At the ML-r2SCAN+rVV10, quasi-harmonic to first order level, Cu6 Se8 Ti1 V1 in P-4m2 shows a r²SCAN orientation-averaged coefficient of linear thermal expansion at 300 K of 12.5 ppm/°C.
At the ML-r2SCAN, quasi-harmonic to first order level, Te1 Y1 in P6_3/mmc shows a r²SCAN orientation-averaged coefficient of linear thermal expansion at 300 K of 12.3 ppm/°C.
According to ML-DFT-r2SCAN, Y4Ge3 in I-43d has an average linear thermal expansion coefficient at 300 K of 11.7 ppm/°C.
According to ML-DFT-r2SCAN, Li4 Nb3 O12 Ta1 in R3 has an average linear thermal expansion coefficient at 300 K of 12.3 ppm/°C.
According to ML-DFT-r2SCAN, B2 Mo1 in R-3m has an average linear thermal expansion coefficient at 300 K of 4.9 ppm/°C.
According to ML-r2SCAN, quasi-harmonic to first order, Mo1 Rh1 in P-6m2 has a r²SCAN orientation-averaged coefficient of linear thermal expansion at 300 K of 7.3 ppm/°C.
According to ML-DFT-r2SCAN, Rb2YAcO4 in P2/m has an average linear thermal expansion coefficient at 300 K of 13.1 ppm/°C.
At the ML-DFT-r2SCAN level, FeCl in P4/mmm shows an average linear thermal expansion coefficient at 300 K of 27.1 ppm/°C.
At the ML-DFT-r2SCAN level, ZrC in Fm-3m shows an average linear thermal expansion coefficient at 300 K of 5.7 ppm/°C.
According to ML-r2SCAN, quasi-harmonic to first order, Ge1 P4 Sn1 Zn2 in I-4 has a r²SCAN orientation-averaged coefficient of linear thermal expansion at 300 K of 6.2 ppm/°C.
At the ML-r2SCAN, quasi-harmonic to first order level, Ag2 Hf1 O3 in R3c shows a r²SCAN orientation-averaged coefficient of linear thermal expansion at 300 K of 5.8 ppm/°C.
According to ML-r2SCAN+rVV10, quasi-harmonic to first order, Cu1 Ga1 S1 Te1 in P-1 has a r²SCAN orientation-averaged coefficient of linear thermal expansion at 300 K of 9.6 ppm/°C.
According to ML-r2SCAN, quasi-harmonic to first order, La9 S16 Sn3 in Ama2 has a r²SCAN orientation-averaged coefficient of linear thermal expansion at 300 K of 12.4 ppm/°C.
At the ML-DFT-r2SCAN level, YCo(CN)6 in P63/mmc shows an average linear thermal expansion coefficient at 300 K of 2.9 ppm/°C.
According to ML-DFT-r2SCAN, BaSr3Bi2O in I4mm has an average linear thermal expansion coefficient at 300 K of 15.1 ppm/°C.
According to ML-r2SCAN+rVV10, quasi-harmonic to first order, O7 Si2 W1 in P2_1/m has a r²SCAN orientation-averaged coefficient of linear thermal expansion at 300 K of 7.1 ppm/°C.
At the ML-r2SCAN+rVV10, quasi-harmonic to first order level, Cd1 S2 Zn1 in Pna2_1 shows a r²SCAN orientation-averaged coefficient of linear thermal expansion at 300 K of 5.6 ppm/°C.
At the ML-DFT-r2SCAN level, Ba1 Ca1 Sn2 in P4_2/mmc shows an average linear thermal expansion coefficient at 300 K of 16.8 ppm/°C.
According to ML-DFT-r2SCAN, Au2 Ca1 in Imma has an average linear thermal expansion coefficient at 300 K of 17.5 ppm/°C.
At the ML-DFT-r2SCAN level, K2 O7 Te3 in P-1 shows an average linear thermal expansion coefficient at 300 K of 22.0 ppm/°C.
According to ML-r2SCAN, quasi-harmonic to first order, In1 Nb1 O3 in C2/m has a r²SCAN orientation-averaged coefficient of linear thermal expansion at 300 K of 9.8 ppm/°C.
According to ML-r2SCAN, quasi-harmonic to first order, F6 Ir1 Na1 Rb2 in Fm-3m has a r²SCAN orientation-averaged coefficient of linear thermal expansion at 300 K of 27.3 ppm/°C.
According to ML-r2SCAN, quasi-harmonic to first order, InN3 in Pa-3 has a r²SCAN orientation-averaged coefficient of linear thermal expansion at 300 K of 15.9 ppm/°C.
At the ML-r2SCAN, quasi-harmonic to first order level, MgNb2Ir2Zn3 in I-42d shows a r²SCAN orientation-averaged coefficient of linear thermal expansion at 300 K of 8.5 ppm/°C.